Machine-learning estimates, not calculations

monoclinic HfO₂ (No. 14), pair made of a C interstitial defect and a Lu substitutional on Hf; ML-HSE06 hybrid DFT (remark: shallow levels aren't counted); transition level above valence band (-1/-2): 3.86 eV
tetragonal rutile SnO₂, pair made of a Mg substitutional on Sn and a Ga substitutional on Sn; ML-HSE06 hybrid DFT (remark: shallow levels aren't counted); transition level above valence band (0/-1): 1.02 eV
wurtzite AlN (No. 186), pair made of a Co interstitial defect and a Zr substitutional on Al; surrogate HSE06 hybrid DFT (remark: shallow levels aren't counted); transition level above valence band (-1/-2): 5.58 eV
corundum (Al₂O₃), pair made of a missing O atom and a Ba substitutional on Al; ML-predicted HSE06 hybrid DFT (remark: shallow levels aren't counted); transition level above valence band (0/-1): 5.31 eV
diamond-cubic Ge (No. 227), pair made of substitutional Fe and substitutional Be; ML-predicted HSE06 hybrid DFT (remark: shallow levels aren't counted); transition level above valence band (0/-1): 0.04 eV
cubic InP (No. 216), pair made of a C interstitial defect and an Al substitutional on In; estimated HSE06 hybrid DFT (remark: shallow levels aren't counted); transition level above valence band (+1/0): 0.59 eV
cubic Y2O3 (Ia-3), B on Y's site next to Cl on O's site; ML-HSE06 hybrid DFT (remark: shallow levels aren't counted); transition level above valence band (+2/+1): 0.66 eV
zinc-blende GaAs, pair made of a F interstitial defect and a Mg substitutional on Ga; estimated HSE06 hybrid DFT (remark: shallow levels aren't counted); transition level above valence band (0/-2): 0.57 eV